Estimates, from a fitted model

# ML-estimated formation enthalpy [eV/atom]
EuF7Si | -3.8
F18Lu3Ti | -3.5
Ba2C2O4 | -2.2
Br8Ga2Zn | -1.1
SrLuF5 | -4.3
Sr6Nb2HN7 | -1.1
Ca3Ge4Mn4 | -0.49
Gd0.95La0.05Cl3 | -2.6
RbCu2Se2 | -0.62
Ge2MgO6Sr | -2.6
AsCr3 (Pm-3n) | -0.24
Tb3Fe3SiO11 | -2.9
V0.48S2Mo0.52 | -0.9
K2Mo3O14Te2 | -1.8
Tl3As6H3Ru2O22 | -1.3
vanadium tetrabromide (VBr4) | -0.9
potassium tetrabromoaluminate (KAlBr4) | -1.7
Cr2H2KN3 | -0.48
Bi1.68La0.32Te3 | -0.39
CsK9Se5 | -1.3
In12Se | -0.11
bromine monofluoride (BrF) | -0.58
NaS3Ta | -1.2
Na6O33S10 (P-1) | -1.7